Surrogate-model predictions

According to ML-predicted r²SCAN+rVV10, a film of Ni3Si (110) [Pm-3m] on Ta3Al2C (100) [P4_132] has a work of separation of 5.1 J m⁻².
At the ML-predicted r²SCAN+rVV10 level, a film of Ni3N (0001) [P6_322] on SmSF (001) [P4/nmm] (remark: this method failed a lab check: work of separation) shows a work of separation of 2 J m⁻².
According to ML-predicted r²SCAN+rVV10, a film of Nb3Si2 (100) [P4/mbm] on AgI (110) [F-43m] (remark: this method failed a lab check: work of separation) has a work of separation of 1.8 J m⁻².
At the ML-predicted r²SCAN+rVV10 level, Sc (0001) on top of SiC (110) (zinc blende type) (remark: this method failed its lab check) shows a work of separation of 4.1 J m⁻².
At the ML-predicted r²SCAN+rVV10 level, a film of ThGe (100) [Fm-3m] on CsCl (100) [Pm-3m] (remark: this method failed a lab check: work of separation) shows a work of separation of 0.6 J m⁻².
According to ML-predicted r²SCAN+rVV10, P21/m NbSe3(001) on P63/mmc V2GaC(0001) has a work of separation of 3.3 J m⁻².
According to ML-predicted r²SCAN+rVV10, a film of PdCu3 (100) [Pm-3m] on ZnAl2Te4 (100) [I-4] (remark: this method failed a lab check: work of separation) has a work of separation of 1.1 J m⁻².
At the ML-predicted r²SCAN+rVV10 level, a film of AlPO4 (0001) [P3_121] on GaPO4 (0001) [P3_121] shows a work of separation of 3.8 J m⁻².
At the ML-predicted r²SCAN+rVV10 level, a film of TiN (100) [Fm-3m] on TaRuSb (110) [F-43m] (remark: this method failed a lab check: work of separation) shows a work of separation of 1.8 J m⁻².
According to ML-predicted r²SCAN+rVV10, a film of La2O3 (0001) [P-3m1] on Ga2AsP (100) [P-4m2] [zincblende (110)] has a work of separation of 0.9 J m⁻².
At the ML-predicted r²SCAN+rVV10 level, Fm-3m YSe(100) on Pm-3m CuAu3(110) shows a work of separation of 2.1 J m⁻².
According to ML-predicted r²SCAN+rVV10, Pt (001) on top of TaN-ended TaN (0001) (ε-TaN type) (remark: this method has passed no lab check, and failed one on pairs that react) has a work of separation of 2.7 J m⁻².
At the ML-predicted r²SCAN+rVV10 level, Pmmn CuTe(001) on Pnma YCuS2(100) (remark: this method failed a lab check: work of separation) shows a work of separation of 0.3 J m⁻².
At the ML-predicted r²SCAN+rVV10 level, a film of MoP2 (021) [Cmc2_1] on TeO2 (100) [P4_12_12] (remark: this method failed a lab check: work of separation) shows a work of separation of 1.3 J m⁻².
At the ML-predicted r²SCAN+rVV10 level, a film of Ta5B6 (111) [Cmmm] on Na (100) [Im-3m] shows a work of separation of 1.4 J m⁻².
According to ML-predicted r²SCAN+rVV10, R-3 Mo3Te4(10-11) on Fm-3m KI(100) (remark: this method failed a lab check: work of separation) has a work of separation of 0.4 J m⁻².
According to ML-predicted r²SCAN+rVV10, a film of In (001) [I4/mmm] on CoO (100) [Fm-3m] (remark: this method failed a lab check: work of separation) has a work of separation of 0.7 J m⁻².
At the ML-predicted r²SCAN+rVV10 level, a film of HgCdTe2 (100) [P-4m2] [zincblende (110)] on BiAlO3 (11-20) [R3c] shows a work of separation of 0.6 J m⁻².
At the ML-predicted r²SCAN+rVV10 level, a film of TaB (111) [Cmcm] on ScVO4 (101) [I4_1/amd] (remark: this method failed a lab check: work of separation) shows a work of separation of 1.9 J m⁻².
At the ML-predicted r²SCAN+rVV10 level, a film of V3Sn (111) [Pm-3n] on Mo (111) [Im-3m] shows a work of separation of 5 J m⁻².
At the ML-predicted r²SCAN+rVV10 level, a film of Er (0001) [P6_3/mmc] on CoSn2 (100) [I4/mcm] shows a work of separation of 2.8 J m⁻².
At the ML-predicted r²SCAN+rVV10 level, a film of Sn (100) [I4_1/amd] on Zn (0001) [P6_3/mmc] shows a work of separation of 0.9 J m⁻².
According to ML-predicted r²SCAN+rVV10, a film of NbGa3 (101) [I4/mmm] on Cu2MgSiS4 (010) [Pmn2_1] (remark: this method failed a lab check: work of separation) has a work of separation of 1.1 J m⁻².
At the ML-predicted r²SCAN+rVV10 level, a film of SrTiO3 (110) [Pm-3m] on GeSe (100) [Pnma] shows a work of separation of 0.4 J m⁻².